# A fitted model's guesses for materials that may not exist

Calculations on ScYN2(110) surface (P4/mmm, tetragonal) (from the bulk band edges) with ML-r²SCAN yield an ionization potential (IP) of 3.31 eV. Calculations on a β-Al0.75In0.25GaO3/β-AlGaO3 heterostructure, coherently strained to (−201)-oriented β-Al0.5In0.5GaO3 with an ML model of a dielectric-dependent hybrid+SOC (remark: this method failed a lab check) yield a ΔEc (β-AlGaO3 relative to β-Al0.75In0.25GaO3) of 0.23 eV. Calculations on CuCoZr6 (I4/mmm, tetragonal) with ML-r²SCAN yield a bare plasma frequency ωpl of 3.00 eV. With ML-r²SCAN+rVV10 with HSE06 band edges, we obtain for the Fm-3m Li2Te (111)/P21 HfZrO4 (001) [ferroelectric hafnia (100)] heterojunction a ΔEv (Li2Te relative to HfZrO4) of 3.33 eV. With ML-r²SCAN+rVV10, we obtain for amorphous Zr67Mo26P7 oxide (remark: a learned potential made the glass) an E_form of -3.16 eV per atom. With ML-r²SCAN, we obtain for V2Cu5CaO12 (Pn-3, cubic) an estimated electronic band gap of 0.00 eV. With ML-HSE06+SOC, we obtain for an In0.375Ga0.625As0.875Sb0.125/In0.4375Ga0.5625P0.5Sb0.5 heterostructure, coherently strained to (001)-oriented InP (remark: this method failed a lab check) a ΔEv (In0.375Ga0.625As0.875Sb0.125 relative to In0.4375Ga0.5625P0.5Sb0.5) of -0.15 eV. Calculations on c-BN (001) contacted by ScCu2Ga with ML-r²SCAN with HSE06 band edges (remark: this method failed a lab check) yield a barrier height ΦBn of 3.11 eV. Calculations on Ni3Ge2(12-32) surface (R-3c, rhombohedral) with ML-RPBE yield a DFT-RPBE adsorption energy E_ads of N of 0.70 eV. Calculations on amorphous Si41C31B14N14 at 2.154 g/cm³ with ML-r²SCAN (remark: a learned potential made the glass) yield a low-frequency dielectric constant of 10.7. Calculations on C7H4N2O2S (P21, monoclinic) with ML-r²SCAN+rVV10 yield a hole effective mass mh* of 5.8 m₀. With ML-HSE06+SOC, we obtain for GaSb/In0.375Al0.375Ga0.25As on InP(110) (remark: this method failed a lab check) a ΔEc (In0.375Al0.375Ga0.25As relative to GaSb) of -0.38 eV.